B2NiF8 (#60)
functional: ML-r2SCAN+U
formation energy: -2.9 eV per atom

Al4Ti6La2C3N (#107)
functional: ML-r2SCAN
formation energy: -0.8 eV per atom

Fe5Si2Ru6C2N2 (#7)
functional: ML-r2SCAN
formation energy: -0.1 eV per atom

Dy9Hf4Al7C16 (R3m)
functional: ML-r2SCAN
formation energy: -0.6 eV per atom